Machine-learning estimates, not calculations

## 4H-SiC (space group P63mc), Mg on C's site next to N on C's site
ML-estimated HSE06 hybrid DFT results
binding energy (energy released on pairing) for (Mg_{C}–N_{C})^× formed from Mg_{C}′ + N_{C}^•: 0.99 eV

## zinc-blende aluminium arsenide (space group F-43m, No. 216), C–Sr defect pair (C_{As}–Sr_{Al})
estimated HSE06 hybrid DFT results
binding energy (energy released on pairing) for (C_{As}–Sr_{Al})′′ formed from C_{As}′ + Sr_{Al}′: -0.04 eV

## monoclinic indium gallium zinc oxide (InGaZnO4) (space group P2/m, No. 10), La–W defect pair (La_{Ga}–W_{In}), ordered arrangement of the alloy atoms
ML-estimated HSE06 hybrid DFT results
remark: shallow levels aren't counted
(1+/2+) defect level above the top of the valence band: 2.61 eV

## 2H-tungsten(IV) selenide (space group P6_3/mmc, No. 194), B–Ta defect pair (B_{W}–Ta_{W})
estimated HSE06 hybrid DFT results
binding energy (energy released on pairing) for (B_{W}–Ta_{W})′′′ formed from B_{W}′′ + Ta_{W}′: -0.74 eV

## anatase titanium(IV) oxide, vanadium hopping between interstitial positions, 2+ charge state
estimated HSE06 hybrid DFT results
migration barrier: 1.14 eV

## monoclinic hafnium(IV) oxide (space group P2_1/c, No. 14), Hf–Mn defect pair (Hf_{i}–Mn_{i})
surrogate HSE06 hybrid DFT results
remark: shallow levels aren't counted
(2−/1−) defect level above the top of the valence band: 5.43 eV

## beta-trisilicon tetranitride, Ga–vacancy defect pair (Ga_{Si}–v_{Si})
ML-predicted HSE06 hybrid DFT results
remark: shallow levels aren't counted
(5−/4−) defect level above the top of the valence band: 3.94 eV

## θ-aluminum(III) oxide, Fe hopping between interstitial positions, neutral charge state
estimated r2SCAN meta-GGA results
migration barrier: 0.17 eV

## wurtzite aluminium nitride, Be–P defect pair (Be_{Al}–P_{N})
ML-predicted HSE06 hybrid DFT results
binding energy (energy released on pairing) for (Be_{Al}–P_{N})^× formed from Be_{Al}^× + P_{N}^×: 1.5 eV

## monoclinic ZrO2 (space group P21/c), Cd on Zr's site next to a vacancy of Zr
ML-predicted HSE06 hybrid DFT results
remark: shallow levels aren't counted
(1−/0) defect level above the top of the valence band: 1.31 eV

## beta-gallium sesquioxide (space group C2/m, No. 12), Ag–H defect pair (Ag_{Ga}–H_{i})
ML-predicted HSE06 hybrid DFT results
binding energy (energy released on pairing) for (Ag_{Ga}–H_{i})^× formed from Ag_{Ga}′ + H_{i}^•: 1.01 eV

## CuAu-I ordered In0.5Ga0.5As (space group P-4m2, No. 115), K–O defect pair (K_{i}–O_{i}), ordered arrangement of the alloy atoms
ML-predicted HSE06 hybrid DFT results
binding energy (energy released on pairing) for (K_{i}–O_{i})^• formed from K_{i}^• + O_{i}^×: 0.26 eV